Crystal; Functional; Remark; Static dielectric constant ε0
amorphous Al61Zr28Hf11 oxide; ML-DFT-r2SCAN; a learned potential made the glass; 14
amorphous Ta76Al11Zr10Si3 oxynitride with 14% N; ML-DFT-r2SCAN; a learned potential made the glass; 19
amorphous Ge26In25Se49; ML-DFT-r2SCAN; a learned potential made the glass; 24
amorphous Ge29S60Te11; ML-DFT-r2SCAN; a learned potential made the glass; 7.1
amorphous Hf58Al19Fe17Si6 oxide; ML-DFT-r2SCAN; a learned potential made the glass; 16
a-Si0.88Hf0.12OxNy (N/(N+O) = 0.2); ML-DFT-r2SCAN; a learned potential made the glass; 5.7
a-Si0.45H0.38C0.17 (ρ = 2.045 g/cm³); ML-DFT-r2SCAN; a learned potential made the glass; 10
amorphous Zn77Al11Ga6Sn6 oxide; ML-DFT-r2SCAN; a learned potential made the glass; 12